Approximate values from a learned model for real and hypothetical materials:

La0.5Bi0.5Lu0.5Y0.5O3–La0.5Bi0.5InO3 heterointerface, strained to BaSnO3 (001) by an ML model of a dielectric-dependent hybrid + spin-orbit coupling (remark: this method failed a lab check) -> hole barrier from La0.5Bi0.5Lu0.5Y0.5O3 into La0.5Bi0.5InO3 0.16 eV